| crystal | functional | remark | n-SBH [eV] |
|---|---|---|---|
| PtSn on ZnS(001) | ML-r2SCAN with HSE06 band edges | this method failed a lab check | 1.65 |
| AlGaN2(000-1)–ErS interface | ML-r2SCAN with HSE06 band edges | this method failed a lab check; 4f levels left out | 1.35 |
| Ge(110)–V2AlC interface | ML-r2SCAN with HSE06 band edges | this method failed a lab check | 0.44 |
| Cd2SeTe(001)–Sc3RuC4 interface | ML-r2SCAN with HSE06 band edges | this method failed a lab check | -0.21 |
| GaP(001)–MgIn interface | ML-r2SCAN with HSE06 band edges | this method failed a lab check | 1.11 |
| AlN(000-1)–Pt3Ga interface | ML-r2SCAN with HSE06 band edges | this method failed a lab check | 3.36 |
| Fe2CuGe2 on AlGaN2(0001) | ML-r2SCAN with HSE06 band edges | this method failed a lab check | 1.71 |
| NbSn2 on c-BN(110) | ML-r2SCAN with HSE06 band edges | this method failed a lab check | 2.55 |
| ZnO(0001)–Mo2N interface | ML-r2SCAN with HSE06 band edges | this method failed a lab check | -0.24 |
| Si(111)–TiRu interface, with As segregated at the interface | ML-r2SCAN with HSE06 band edges | this method failed a lab check | 0.38 |
| ZrCr2 on AlGaSb2(001) | ML-r2SCAN with HSE06 band edges | this method failed a lab check | 0.47 |
| Ni2B on H-terminated diamond(111) | ML-r2SCAN with HSE06 band edges | this method failed a lab check | 4.68 |
| AlN(000-1)–Er5Si3 interface | ML-r2SCAN with HSE06 band edges | this method failed a lab check; 4f levels left out | 2.43 |
| Si(001)–Ni2B interface, with B segregated at the interface | ML-r2SCAN with HSE06 band edges | this method failed a lab check | 0.64 |
| GaN(10-10)–VPd2 interface | ML-r2SCAN with HSE06 band edges | this method failed a lab check | 0.87 |
| SiGe(001)–YPt3 interface | ML-r2SCAN with HSE06 band edges | this method failed a lab check | 0.71 |
| Cd2SeTe(110)–Nb4N5 interface | ML-r2SCAN with HSE06 band edges | this method failed a lab check | -0.04 |
| ZnTe(001)–Hf2Ga3 interface | ML-r2SCAN with HSE06 band edges | this method failed a lab check | 1.27 |
| AlGaAs2(110)–Ta2Si interface | ML-r2SCAN with HSE06 band edges | this method failed a lab check | 0.74 |
| InP(001)–Ir2P interface | ML-r2SCAN with HSE06 band edges | this method failed a lab check | 0.34 |
| β-Ga2O3(001)–YIn3 interface | ML-r2SCAN with HSE06 band edges | this method failed a lab check | -0.04 |
| SiGe(001)–NbB2 interface | ML-r2SCAN with HSE06 band edges | this method failed a lab check | 0.66 |
| BP(110)–Ti4P3 interface | ML-r2SCAN with HSE06 band edges | this method failed a lab check | 1.28 |
| GaP(110)–Hf2Si interface | ML-r2SCAN with HSE06 band edges | this method failed a lab check | 1.06 |
| c-BN(001)–YTe interface | ML-r2SCAN with HSE06 band edges | this method failed a lab check | 3.13 |
| β-Ga2O3(100)–TiCu2Al interface | ML-r2SCAN with HSE06 band edges | this method failed a lab check | 0.10 |
| YGe on ZnSe(001) | ML-r2SCAN with HSE06 band edges | this method failed a lab check | 0.60 |
| diamond(001)–ScCu interface | ML-r2SCAN with HSE06 band edges | this method failed a lab check | 4.12 |
| InAlAs2(001)–TaPt3 interface | ML-r2SCAN with HSE06 band edges | this method failed a lab check | 0.64 |
| La2Sn5 on O-terminated diamond(111) | ML-r2SCAN with HSE06 band edges | this method failed a lab check | 4.45 |
| Rh2Si on AlGaN2(0001) | ML-r2SCAN with HSE06 band edges | this method failed a lab check | 1.99 |
| ZnO(0001)–Be2Fe interface | ML-r2SCAN with HSE06 band edges | this method failed a lab check | -0.94 |